Neural-network predictions for possibly hypothetical materials

film of ThN(100) [Fm-3m] on Bi2S3(100) [Pnma] | ML-r2SCAN+rVV10 with HSE06 band edges (remark: this method failed a lab check) | n-type SBH: -0.2 eV